S4 Sc2 Sr1 (No. 62), Mg_Sc, in the growth environment that most promotes this defect by ML-r2SCAN with HSE06 band edges (remark: further charges may be stable) => E_form (E_F at midgap) 0.15 eV
Mg5 Se2 Te3 (No. 119), I_Te, in the growth environment that most promotes this defect by ML-r2SCAN+rVV10 with HSE06 band edges (remark: further charges may be stable) => E_form (E_F at midgap) -0.21 eV
Cd1 Hg2 Se3 (No. 9), H_i by an ML model of the study of a defect (r2SCAN+rVV10, against HSE06's band edges) (remark: further charges may be stable) => formation energy of the defect with the Fermi level at mid-gap, under growth conditions that favour it 0.78 eV
Ge1 S4 Si1 (No. 82), Al_Si by an ML model of the study of a defect (r2SCAN, against HSE06's band edges) (remark: further charges may be stable) => formation energy of the defect with the Fermi level at mid-gap, under growth conditions that favour it 0.26 eV
O4 V1 Y1 (No. 88), Ge_V by an ML model of the study of a defect (r2SCAN, against HSE06's band edges) (remark: further charges may be stable) => formation energy of the defect with the Fermi level at mid-gap, under growth conditions that favour it 0.51 eV
Be1 Mg1 Se2 (No. 122), Si_Be, in the growth environment that most promotes this defect by ML-r2SCAN with HSE06 band edges (remark: further charges may be stable) => E_form (E_F at midgap) 1.55 eV
Cu2 Mg1 S1 Si1 Te3 (No. 8), Br_Te, in the growth environment that most promotes this defect by ML-r2SCAN+rVV10 with HSE06 band edges (remark: further charges may be stable) => E_form (E_F at midgap) 1.33 eV
Ca1 I8 Rb6 (No. 148), H_i by an ML model of the study of a defect (r2SCAN+rVV10, against HSE06's band edges) (remark: further charges may be stable) => formation energy of the defect with the Fermi level at mid-gap, under growth conditions that favour it 2.25 eV